Approximate values: calculated results with some random noise added.

Q: What is the approximate HSE energy relative to the main interface site (in place of As, in the first atomic layer of Al0.25Ga0.75As) for O in place of As at the interface of Al0.25Ga0.75As on GaAs(001) (1.56×10¹⁴ per cm²)? A: -0.09 eV.
With approximate HSE06 + SOC, the electron barrier from the first layer into the second for the Hg0.4375Mg0.5625S0.75Se0.25/Hg0.1875Cd0.8125S heterojunction on a (110) Hg0.0625Cd0.9375S substrate is about -0.28 eV.
When a cubic Si(110)/cubic CdTe(110) junction is treated with approximate r²SCAN+rVV10 with HSE06 band edges, the valence offset (film less substrate) is 1.31 eV.
According to approximate r²SCAN with HSE06 band edges, the hole barrier for Bi in contact with ZnO(000-1) (remark: this method failed its lab check) equals about 2.09 eV.
The value we adopt for the approximate r²SCAN migration barrier (in all three dimensions) of Ag migration by the interstitial mechanism in Cu2O (Pn-3m, cuprite, charge +1) (remark: The lowest form's or the saddle's largest moves, in the smaller cell and then in HSE06, add up to over 0.8 Å, so HSE06's value is less sure) is 0.2 eV.
System: diamond-structured C(001) covered by Bi(0001); functional: approximate r²SCAN+rVV10 with HSE06 band edges; electron barrier: 3.95 eV.
[approximate HSE] The binding energy (positive if they attract) (Fermi level at the host's own trapped hole's level) for the Al–W complex (Al_Zr–W_Hf) in ordered Hf0.5Zr0.5O2 (Pc, an ordered alloy) (remark: the host may rearrange around Al_Zr(+1)) is -0.02 eV.
Entry for H as an interstitial at the interface of In0.25Ga0.75As on GaAs(001) (1.56×10¹⁴ per cm²): approximate r²SCAN segregation energy (from the interior of In0.25Ga0.75As) = 0.06 eV.
Entry for 1L-ZrSe2/1L-MoSeTe (remark: unreliable, as it has next to no gap): approximate r²SCAN+rVV10 with HSE06 band edges electron barrier from the lower sheet into the upper = -1.00 eV.
For the hole barrier from the lower sheet into the upper of 1L-BiOCl/1L-WSe2 (remark: this method failed a lab check: barrier for holes), approximate r²SCAN+rVV10 with HSE06 band edges yields 3.0 eV.
In this work, the top of the highest hop in which the guest moves for v_Ni-mediated Pt_Ni diffusion in fcc nickel (Fm-3m) at the approximate r²SCAN level is about 2.0 eV.
The approximate HSE prediction for the binding energy (positive if they attract) (S_N(+1) + v_N(-1) → S_N–v_N(0)) of the S–vacancy complex (S_N–v_N) in wurtzite aluminum nitride is about 1.12 eV.
Q: What is the approximate HSE binding energy (positive if they attract) (between neutral defects) for the Y–F complex (Y_Ca–F_i) in fluorite calcium fluoride? A: 7.6 eV.
Result for a Σ3(111) grain boundary in Ir with O in hole 2, approximate r²SCAN level, segregation energy per defect: about -1.70 eV.
